Properties predicted by machine learning for possibly hypothetical materials:

With ML-r²SCAN, we obtain for MoMn4Ir (space group F-43m) a negative of the ratio of the real to the imaginary part of the permittivity at 633 nm of 0.05.
With ML-r²SCAN, we obtain for Mg$_2$FeIrAs$_2$ (space group P-1) a negative of the ratio of the real to the imaginary part of the permittivity at 633 nm of 0.00.
Calculations on Ti$_6$AgBi$_2$ (space group P-62m) with ML-r²SCAN yield a negative of the ratio of the real to the imaginary part of the permittivity at 633 nm of 0.04.
With ML-r2SCAN+rVV10, we obtain for La5Y3O8 (space group R-3m) a negative of the ratio of the real to the imaginary part of the permittivity at 633 nm of 2.46.
Calculations on Y3FeAl (space group Pnma) with ML-r²SCAN yield a negative of the ratio of the real to the imaginary part of the permittivity at 633 nm of 0.08.
Calculations on LaInAuSc2 (space group Imm2) with ML-r²SCAN yield a negative of the ratio of the real to the imaginary part of the permittivity at 633 nm of 0.14.
Calculations on Ca$_2$Ni$_3$In$_2$ (space group C2/m) with ML-r²SCAN yield a negative of the ratio of the real to the imaginary part of the permittivity at 633 nm of 0.32.
With ML-r²SCAN, we obtain for La$_4$LuZn$_2$Cu$_3$ (space group I4/mmm) a negative of the ratio of the real to the imaginary part of the permittivity at 633 nm of 0.48.